tetragonal Y6Bi2O6Te in I4/mmm was studied in ML-DFT (r2SCAN), where its reflectance at 450 nm equals 20 %. Within ML-DFT (r2SCAN), monoclinic La2AgAu in P21/m is found to have a reflectance at 450 nm of 42 %. rhombohedral Sc4Ru2Ni in R-3m was studied in ML-DFT (r2SCAN), where its reflectance at 450 nm equals 47 %. Within ML-DFT (r2SCAN), monoclinic GdLu3MnAlC2 in Pm is found to have a reflectance at 450 nm of 43 %. Within ML-DFT (r2SCAN), CaTi10Ga13Cu2Rh2 in Immm is found to have a reflectance at 450 nm of 49 %. Y2Ru5Ga9 in I4/mmm was studied in ML-DFT (r2SCAN), where its reflectance at 450 nm equals 45 %. NaSc2MnTe2Se in P4/mmm was studied in ML-DFT (r2SCAN), where its reflectance at 450 nm equals 30 %. Within ML-DFT (r2SCAN), La5NiPb3 in P63/mcm is found to have a reflectance at 450 nm of 49 %. Within ML-DFT (r2SCAN), orthorhombic MgPdBi2 in Pmn21 is found to have a reflectance at 450 nm of 55 %. Within ML-DFT (r2SCAN), orthorhombic DyPtAl in Pnma is found to have a reflectance at 450 nm of 47 %. monoclinic FeCo7As8 in Pm was studied in ML-DFT (r2SCAN), where its reflectance at 450 nm equals 45 %. Ti3CuAu2 in P-31m was studied in ML-DFT (r2SCAN), where its reflectance at 450 nm equals 48 %. Within ML-r2SCAN+rVV10, hexagonal LaRh in P63/mmc is found to have a reflectance at 450 nm of 49 %. hexagonal BaLaPd4In2 in P-6m2 was studied in ML-DFT (r2SCAN), where its reflectance at 450 nm equals 40 %. Within ML-DFT (r2SCAN), tetragonal HfPd5Te2 in I4/mmm is found to have a reflectance at 450 nm of 52 %. Within ML-DFT (r2SCAN), orthorhombic BaPt2As3 in Cmcm is found to have a reflectance at 450 nm of 42 %. hexagonal Ca6In6CuSn4Pd in P-62m was studied in ML-DFT (r2SCAN), where its reflectance at 450 nm equals 57 %. trigonal BaSc3In2Ni4Rh3 in P3m1 was studied in ML-DFT (r2SCAN), where its reflectance at 450 nm equals 49 %. Within ML-DFT (r2SCAN), tetragonal ordered Si0.25Ge0.75Pd3PtSe in P4/mmm is found to have a reflectance at 450 nm of 55 %. Within ML-DFT (r2SCAN), orthorhombic Ta3NSb in Cmcm is found to have a reflectance at 450 nm of 50 %. Within ML-DFT (r2SCAN), BaPtTi5 in P4/mmm is found to have a reflectance at 450 nm of 51 %. LaZn3Al2 in P6/mmm was studied in ML-DFT (r2SCAN), where its reflectance at 450 nm equals 63 %. Within ML-DFT (r2SCAN), orthorhombic NiPt2Zn8 in Immm is found to have a reflectance at 450 nm of 53 %. monoclinic Y2Rh2Cr3 in C2/m was studied in ML-DFT (r2SCAN), where its reflectance at 450 nm equals 50 %. cubic SrLa3Pd in Pm-3m was studied in ML-DFT (r2SCAN), where its reflectance at 450 nm equals 53 %. Within ML-DFT (r2SCAN), tetragonal TiCu3Co2 in P42 is found to have a reflectance at 450 nm of 57 %. orthorhombic NiPd4Au2 in Cmmm was studied in ML-DFT (r2SCAN), where its reflectance at 450 nm equals 60 %. Nb2PtGa3 in P3m1 was studied in ML-DFT (r2SCAN), where its reflectance at 450 nm equals 49 %. Within ML-DFT (r2SCAN), monoclinic TbCu2Pd6 in C2/m is found to have a reflectance at 450 nm of 53 %. Within ML-DFT (r2SCAN), rhombohedral Zr6IrIn in R-3 is found to have a reflectance at 450 nm of 54 %. Within ML-DFT (r2SCAN), tetragonal Hf3TaNi2 in P4/mmm is found to have a reflectance at 450 nm of 45 %. CoInCrS3 in P-3m1 was studied in ML-DFT (r2SCAN), where its reflectance at 450 nm equals 36 %.